A fitted model's guesses (not simulated directly)

With ML-r2SCAN+rVV10, we obtain for CsK2Sc(AsO4)2 (P-3m1) an electron effective mass of 0.70 mₑ. Calculations on Rh on amorphous Al2O3 with 2 O/nm² between them with ML-r2SCAN meta-GGA (remark: a learned potential made the glass) yield a W_sep (unrelaxed) of 1.58 J m⁻². Calculations on an amorphous SiO2/HfO2 stack with an oxide layer whose cations are 50% technetium and 50% zirconium with ML-r2SCAN meta-GGA (remark: a learned potential made the glass; this method failed a lab check; the HfO2 is largely crystalline) yield a shift in threshold voltage of -0.204 V. Calculations on an In0.5Ga0.5As0.9375Sb0.0625/Zn0.375Cd0.625S0.9375Se0.0625 heterostructure, pseudomorphic on InP(001) with ML-HSE06 + spin-orbit coupling (remark: this method failed a lab check) yield a valence-band edge of In0.5Ga0.5As0.9375Sb0.0625 above that of Zn0.375Cd0.625S0.9375Se0.0625 of 1.29 eV. With ML-r2SCAN with HSE06's shift, we obtain for amorphous Al28.7Sr14.1O57.2 (remark: a learned potential made the glass; this method failed a lab check) an estimated Tauc gap of 5.21 eV. With ML-HSE06 hybrid DFT, we obtain for a missing S atom (v_S) in CsNbO(SO4)2 (Pnma) (remark: further charges may be stable) a (1+/0) donor level above the valence band of 1.99 eV. With ML-r2SCAN+rVV10, we obtain for NaCa2CuS3 (R3m) (temperature: 300) an isotopically pure average lattice thermal conductivity at 300 K (r2SCAN, BTE) of 3.07 W/(m·K). Calculations on an amorphous SiO2/HfO2 stack with an oxide layer whose cations are 75% titanium and 25% dysprosium with ML-r2SCAN meta-GGA (remark: a learned potential made the glass; this method failed a lab check; the HfO2 is largely crystalline) yield a shift in threshold voltage of -0.125 V. Calculations on the Cu interstitial (Cu_i) in FrRb2As (Fm-3m) with an ML model of the study of a defect (r2SCAN+rVV10, against HSE06's band edges) (remark: further charges may be stable) yield an E_f(defect) at EF = (EV + EC)/2 for the most favorable chemical potentials of 1.19 eV. With ML-r2SCAN with HSE06 band edges, we obtain for an O-on-P substitution (O_P) in BeZnSi2P4 (I-4) (growth conditions giving the lowest defect formation energy) (remark: further charges may be stable) a formation energy with the Fermi level at midgap of 2.74 eV. With ML-r2SCAN with HSE06's shift, we obtain for amorphous GeAsSeS (atomic ratio Ge:As:Se:S = 50:15:12:23) (remark: a learned potential made the glass; this method failed a lab check) an estimated Tauc gap of 0.67 eV. With ML-r2SCAN+rVV10, we obtain for Ce (001)/baddeleyite-structured HfO2 (111) (remark: this method failed a lab check) a work of separation W_sep of 1.68 J m⁻². Calculations on Rb4Sc3Sb3Se8 (P-3m1) with ML-HSE06 hybrid DFT yield an ion-clamped dielectric constant of 7.35. With ML-HSE06 + spin-orbit coupling, we obtain for an InAlN (In fraction 0.1875)/In0.375Al0.5Ga0.125N heterostructure, pseudomorphic on GaN(0001) (remark: this method failed a lab check) a valence-band edge of In0.1875Al0.8125N above that of In0.375Al0.5Ga0.125N of -0.45 eV. Calculations on a (10-11)-oriented surface of Sr3Ru (P63/mcm) with ML-r2SCAN meta-GGA yield a surface formation energy of 0.40 J m⁻². With ML-G0W0 with spin-orbit coupling, we obtain for In3Al2N5 (I-43m) an estimated bandgap of 2.04 eV. With ML-HSE06 + spin-orbit coupling, we obtain for an Al0.5Ga0.5As0.8125P0.1875/AlAs heterostructure, pseudomorphic on AlAs0.0625P0.9375(001) (remark: this method failed a lab check) a conduction-band edge of AlAs above that of Al0.5Ga0.5As0.8125P0.1875 of -0.26 eV. Calculations on TiNiAuAl (F-43m) with ML-r2SCAN meta-GGA yield an estimated bandgap of 0.00 eV. With ML-r2SCAN+rVV10, we obtain for Be2CdBr6 (P21/c) (at 300 K) a lattice thermal conductivity κl in the absence of isotopic disorder of 0.50 W/(m·K). Calculations on B in the Ni matrix (T = 600 K) with ML-r2SCAN meta-GGA yield a segregation free energy at grain boundaries (ΔF_seg) of -1.62 eV. Calculations on a GaSb/In0.4375Al0.125Ga0.4375As0.75Sb0.25 heterostructure, pseudomorphic on GaSb(110) with ML-HSE06 + spin-orbit coupling (remark: this method failed a lab check) yield a valence-band edge of GaSb above that of In0.4375Al0.125Ga0.4375As0.75Sb0.25 of 0.36 eV. With ML-r2SCAN+rVV10 with HSE06 band edges, we obtain for the cubic InSb (100)/cubic GaN (100) heterojunction, fit 2 a valence-band edge of InSb above that of GaN of 1.93 eV. Calculations on amorphous C:H (66 at.% C and 34 at.% H, 2.452 g/cc) with ML-r2SCAN+rVV10 (remark: a learned potential made the glass) yield a tensile modulus of 371 GPa. With ML-HSE06 + spin-orbit coupling, we obtain for AlAs0.5P0.5/In0.3125Al0.6875As0.125P0.875 on AlP0.5625Sb0.4375(001) (remark: this method failed a lab check) a valence-band edge of AlAs0.5P0.5 above that of In0.3125Al0.6875As0.125P0.875 of 0.03 eV. With ML-r2SCAN+rVV10, we obtain for a (10-12)-oriented surface of V3AlC2 (P63/mmc) an E_vac − EF of 3.89 eV. Calculations on v_O migration in Be2Ge3O8 (Pmn21) (ion charge: 2, path: the easiest) with ML-HSE06 on a learned potential's paths yield a migration barrier Em of 1.43 eV. With ML-r2SCAN+rVV10, we obtain for amorphous Al29.2Ta7.7O63.1 (remark: a learned potential made the glass) a density of 4.68 g/cm³. With ML-r2SCAN meta-GGA, we obtain for a (101)-oriented surface of Y(NH3)Cl3 (P-1) a surface formation energy of 0.12 J m⁻². With ML-r2SCAN meta-GGA, we obtain for a (101)-oriented surface of La2Ir3GaAl4 (P-4m2) a surface formation energy of 1.40 J m⁻². Calculations on MoTe2 monolayer supported on Ta2Se with ML-r2SCAN+rVV10 with HSE06 band edges (remark: this method failed a lab check) yield an electron injection barrier of 0.30 eV. With ML-r2SCAN meta-GGA, we obtain for a (210)-oriented surface of Zr4NbB12Mo3 (P4/m) an E_vac − EF of 4.17 eV. With ML-HSE06 + spin-orbit coupling, we obtain for Si0.4375Ge0.5625/Ge0.96875Sn0.03125 on Si(001) (remark: this method failed a lab check) a valence-band edge of Si0.4375Ge0.5625 above that of Ge0.96875Sn0.03125 of -0.55 eV.